formula  functional  remark  threshold shift [V]
amorphous SiO2/HfO2 with an oxide layer of 50% Lu and 50% Pa  ML-r²SCAN  a learned potential made the glass; this method failed a lab check; the HfO2 is largely crystalline  -0.093